According to ML-r²SCAN, the interchange of one Co atom and one Ge atom in CoGe3Tm3 in C2/m, monoclinic (charge: 0) has a site-exchange energy for two neighboring atoms of 1.73 eV.